However they are worded, all statements below give machine-learned estimates of the named method's results, not calculations or measurements. Some random noise has been added.

Going by ML-HSE06, the binding energy of the added interstitial for the complex formed when a single Cl interstitial joins a vacant site bordered by two In in substitutional positions in Ge (Fd-3m) (remark: all defects neutral) should be about 2.76 eV.
Our ML-HSE06 estimate of the binding energy (cost of moving the two defects far apart, all species neutral) for a single Pt interstitial next to a substitutional Ni atom in Si is 2.01 eV.
Based on ML-HSE06, the association energy (energy released on pairing, with all species neutral) for Sr occupying one Si site and a single Cd atom replacing Ge on neighbouring sites in SiGe, ordered as zinc blende (the real alloy is random) is estimated at about 1.7 eV.
The ML-HSE06 data give the defect-defect binding energy for the first-neighbour pair formed by H at an interstitial site and the S interstitial in SiGe, ordered as zinc blende (the real alloy is random) (remark: all defects neutral) as 0.8 eV.
The predicted interstitial-to-cluster binding energy for an extra Cr atom between lattice sites added to a monovacancy with two Te substituted in its first shell in Ge (remark: all defects neutral), using ML-HSE06, is 2.0 eV.
For germanium containing the Na interstitial attached to the In4V complex, the incremental binding energy (separate cluster and interstitial minus the combined complex, all neutral) expected from ML-HSE06 is about 0.8 eV.
The ML-HSE06 result for the defect-pair binding energy of Li at an interstitial site with a single Ta interstitial as its nearest neighbour in Si (remark: all defects neutral) is about 0.93 eV.
Applied to the nearest-neighbour configuration of an interstitial Pt atom and a single Pt atom replacing Si in Si, ML-HSE06 gives the defect binding energy (pair and separate parts all uncharged, positive means bound) as 1.6 eV.
Question: For SiGe, ordered as zinc blende (the real alloy is random) containing a single Ge vacancy and one N atom in place of a host Ge atom as nearest neighbours, what is the neutral complex binding energy in ML-HSE06? Answer: about 2.1 eV.
For a single Be atom replacing Si in the first coordination shell of one Ag atom in an interstitial position in Si, we find the ML-HSE06 pair binding energy (neutral charge states, negative if unbound) to be 1.92 eV.
Checked the ML-HSE06 pairwise binding energy for the first-neighbour pair formed by an interstitial Na atom and interstitial Ti in silicon (remark: all defects neutral) and got about 1.1 eV.
Method: ML-HSE06; property: incremental binding energy (separate cluster and interstitial minus the combined complex, all neutral); structure: a single Pd interstitial attached to the Sb2V cluster in silicon; value: 2.79 eV.
The table lists the ML-HSE06 binding energy (separated minus paired, all defects neutral) for the F_i defect and Co substituting for Ge on neighbouring sites in SiGe (F-43m) as 1.1 eV.
